ML estimates for real and hypothetical materials:

[ML-r²SCAN] C49-TiSi2 on AlN(000-1): interfacial energy = 2.1 J/m²
[ML-r²SCAN] AlSb(110) with a TiC overlayer: interfacial energy = 1.0 J/m²
[ML-r²SCAN] InGaAs2(110) with a RuAl overlayer: interfacial energy = 1.0 J/m²
[ML-r²SCAN] Zr2Si on diamond(001): interfacial energy = 3.6 J/m²
[ML-r²SCAN] GaAs(100) with a GdB6 overlayer: interfacial energy = 0.7 J/m²
[ML-r²SCAN] Pd2As on GaN(0001): interfacial energy = 1.4 J/m²
[ML-r²SCAN] InP(110) with a Gd overlayer: interfacial energy = -3.7 J/m²
[ML-r²SCAN] Ga2AsSb(001) with a VAu2 overlayer: interfacial energy = 0.6 J/m²
[ML-r²SCAN] GaP(100) with a Ti3AlC2 overlayer: interfacial energy = -1.0 J/m²
[ML-r²SCAN] BAs(001) with a NbNi3 overlayer: interfacial energy = 1.1 J/m²
[ML-r²SCAN] BAs(001) with a TaN overlayer: interfacial energy = -0.7 J/m²
[ML-r²SCAN] O-terminated diamond(111) with a Mg overlayer: interfacial energy = -5.6 J/m²
[ML-r²SCAN] AlSb(001) with a PdSn overlayer: interfacial energy = 0.5 J/m²
[ML-r²SCAN] NiSi on InGaAs2(110): interfacial energy = 1.2 J/m²
[ML-r²SCAN] InP(100) with an YZn overlayer: interfacial energy = -1.5 J/m²
[ML-r²SCAN] AlGaSb2(001) with a Nb3Pt overlayer: interfacial energy = 0.8 J/m²
[ML-r²SCAN] α-Ga2O3(11-20) with an Er overlayer: interfacial energy = -7.1 J/m²
[ML-r²SCAN] Ga2AsP(110) with a CoSn2 overlayer: interfacial energy = 0.8 J/m²
[ML-r²SCAN] AlGaN2(000-1) with a LaS overlayer: interfacial energy = 1.3 J/m²
[ML-r²SCAN] Rh2P on AlN(10-10): interfacial energy = 2.4 J/m²
[ML-r²SCAN] SiGe(110) with a Zr2Ga overlayer: interfacial energy = -0.1 J/m²
[ML-r²SCAN] Ca on InP(110): interfacial energy = -3.3 J/m²
[ML-r²SCAN] TiB2 on InAs(001): interfacial energy = 2.2 J/m²
[ML-r²SCAN] ZnO(0001) with a CuZn overlayer: interfacial energy = 1.1 J/m²
[ML-r²SCAN] Ba on ZnO(000-1): interfacial energy = -3.4 J/m²
[ML-r²SCAN] β-Ga2O3(100) with a Ho overlayer: interfacial energy = -6.9 J/m²
[ML-r²SCAN] GaN(10-10) with a ScNiSi overlayer: interfacial energy = 0.8 J/m²
[ML-r²SCAN] CdSe(000-1) with a ZrN overlayer: interfacial energy = 0.7 J/m²
[ML-r²SCAN] WGe2 on GaN(10-10): interfacial energy = 1.8 J/m²
[ML-r²SCAN] Ga2AsSb(001) with an YIr overlayer: interfacial energy = -0.2 J/m²
[ML-r²SCAN] BAs(110) with an YTe overlayer: interfacial energy = 0.2 J/m²
[ML-r²SCAN] CdSe(0001) with a V3Pd overlayer: interfacial energy = 0.5 J/m²